Estimates from a network trained on simulations for real and hypothetical materials (not calculations):

ML-DFT-r2SCAN run on Au8Zn3Al2 in Cmmm finished: density ρ = 13 g/cm³
ML-DFT-r2SCAN run on Y2Ga3In3Mn in P-62m, no. 189 finished: density ρ = 6.9 g/cm³
ML-DFT-r2SCAN run on Y2PTe2 in R-3m, no. 166 finished: density ρ = 5.1 g/cm³
ML-r²SCANh run on Hf2RbK3O6 in P4/n, no. 85 finished: density ρ = 5.1 g/cm³
ML-r²SCAN+rVV10 run on Bi2Zr in I4/mmm, no. 139 finished: density ρ = 11 g/cm³
ML-DFT-r2SCAN run on SnNiGe in Pc, no. 7 finished: density ρ = 7.8 g/cm³
ML-r²SCAN+rVV10 run on Y4GaTe3 in I-43m finished: density ρ = 5.9 g/cm³
ML-r²SCANh run on SrCaAuBi in P4/nmm finished: density ρ = 7.4 g/cm³
ML-DFT-r2SCAN run on CuCa3Sr in Pm-3m, no. 221 finished: density ρ = 2.3 g/cm³
ML-DFT-r2SCAN run on NbVCP in P-3m1, no. 164 finished: density ρ = 6.3 g/cm³
ML-DFT-r2SCAN run on ScIrSi in R3m, no. 160 finished: density ρ = 8.9 g/cm³
ML-DFT-r2SCAN run on Pt2Al6Ho5Dy15 in P63/mmc, no. 194 finished: density ρ = 8.6 g/cm³